Task: estimate the ML-HSE06 result for platinum substituting for yttrium in Y2Ge2O7 in No. 227 (remark: further charges may be stable).
Answer: charge-state transition level (+1/0) referenced to the VBM 1.7 eV

Task: estimate the ML-HSE06 result for fluorine substituting for oxygen in Ga2O3 in No. 167 (remark: further charges may be stable).
Answer: charge-state transition level (+1/0) referenced to the VBM 4.6 eV

Q: What does ML-HSE06 give for a lutetium self-interstitial in KLuSe2 in No. 166 (remark: further charges may be stable)?
A: The charge-state transition level (+1/0) referenced to the VBM is 2.7 eV.

Q: What does ML-HSE06 give for niobium substituting for titanium in MgTiO3 in No. 161 (remark: further charges may be stable)?
A: The charge-state transition level (+1/0) referenced to the VBM is 4.4 eV.

Q: What does ML-HSE06 give for aluminum substituting for beryllium in Be17Si2Ge4Sb6P8 in No. 15 (remark: further charges may be stable)?
A: The charge-state transition level (+1/0) referenced to the VBM is 1.0 eV.

Q: What does ML-r2SCAN with HSE06 band edges give for an yttrium self-interstitial in BaYF5 in No. 123 (remark: further charges may be stable)?
A: The charge-state transition level (+1/0) referenced to the VBM is 8.2 eV.

Task: estimate the ML-r2SCAN with HSE06 band edges result for sulfur substituting for fluorine in topaz-type Al2GeO4F2 (remark: further charges may be stable).
Answer: charge-state transition level (+1/0) referenced to the VBM 2.4 eV

Task: estimate the ML-HSE06 result for titanium substituting for cadmium in CdGeN2 in No. 122 (remark: further charges may be stable).
Answer: charge-state transition level (+1/0) referenced to the VBM 2.1 eV

Q: What does ML-r2SCAN with HSE06 band edges give for silicon substituting for zinc in ZnGa2GeN4 in No. 121 (remark: further charges may be stable)?
A: The charge-state transition level (+1/0) referenced to the VBM is 2.9 eV.

Q: What does ML-r2SCAN with HSE06 band edges give for a sodium self-interstitial in NaScO2 in No. 33 (remark: further charges may be stable)?
A: The charge-state transition level (+1/0) referenced to the VBM is 5.1 eV.

Task: estimate the ML-r2SCAN+rVV10 with HSE06 band edges result for selenium substituting for arsenic in Sr3As4 in No. 43 (remark: further charges may be stable).
Answer: charge-state transition level (+1/0) referenced to the VBM 0.5 eV

Task: estimate the ML-r2SCAN with HSE06 band edges result for fluorine substituting for oxygen in Y3CuO6 in No. 2 (remark: further charges may be stable).
Answer: charge-state transition level (+1/0) referenced to the VBM 1.2 eV

Task: estimate the ML-r2SCAN with HSE06 band edges result for niobium substituting for magnesium in Mg3Si5As6 in No. 146 (remark: further charges may be stable).
Answer: charge-state transition level (+1/0) referenced to the VBM 0.7 eV

Q: What does ML-HSE06 give for N vacancy in ScAl7N8 in Cm (remark: further charges may be stable)?
A: The charge-state transition level (+1/0) referenced to the VBM is 3.9 eV.

Q: What does ML-r2SCAN with HSE06 band edges give for gallium substituting for indium in InAl2P3 in No. 9 (remark: further charges may be stable)?
A: The charge-state transition level (+1/0) referenced to the VBM is 0.0 eV.

Q: What does ML-DD-RSH-CAM give for a nitrogen-site vacancy in YBe2Ga3Ge2N8 in No. 2 (remark: further charges may be stable)?
A: The charge-state transition level (+1/0) referenced to the VBM is 3.4 eV.

Task: estimate the ML-HSE06 result for interstitial Se in CdZnSe2 in I-42d (remark: further charges may be stable).
Answer: charge-state transition level (+1/0) referenced to the VBM 0.4 eV

Q: What does ML-DD-RSH-CAM give for silicon substituting for gallium in Ca3Ga2O6 in No. 139 (remark: further charges may be stable)?
A: The charge-state transition level (+1/0) referenced to the VBM is 4.6 eV.

Task: estimate the ML-DD-RSH-CAM result for zirconium substituting for dysprosium in KDyS2 in No. 166 (remark: further charges may be stable; 4f levels left out).
Answer: charge-state transition level (+1/0) referenced to the VBM 3.1 eV

Task: estimate the ML-r2SCAN+rVV10 with HSE06 band edges result for Ni on Li's site in Li3Tm2InSe6 in C2/m (remark: further charges may be stable; 4f levels left out).
Answer: charge-state transition level (+1/0) referenced to the VBM 1.2 eV

Task: estimate the ML-r2SCAN with HSE06 band edges result for Tl vacancy in Tl3Ga5O12 in Ia-3d (remark: further charges may be stable).
Answer: charge-state transition level (+1/0) referenced to the VBM 1.2 eV

Task: estimate the ML-HSE06 result for interstitial Cr in Sr3CrO5 in P4/nmm (remark: further charges may be stable).
Answer: charge-state transition level (+1/0) referenced to the VBM 2.4 eV

Q: What does ML-HSE06 give for aluminum substituting for magnesium in MgHg2S3 in No. 36 (remark: further charges may be stable)?
A: The charge-state transition level (+1/0) referenced to the VBM is 1.7 eV.

Q: What does ML-r2SCAN with HSE06 band edges give for interstitial N in C12H23N2P in P-4c2 (remark: further charges may be stable)?
A: The charge-state transition level (+1/0) referenced to the VBM is 1.1 eV.